## O2Si (P4_2/mnm), P-on-Si substitution (P_{Si})
ML-r²SCAN with HSE06 band edges results
remark: further charges may be stable
transition level above valence band (+1/0): 5.9 eV

## Sb2SnSr (I-42d), native Sn interstitial (Sn_{i})
ML-r²SCAN+rVV10 with HSE06 band edges results
remark: further charges may be stable
transition level above valence band (+1/0): 0.3 eV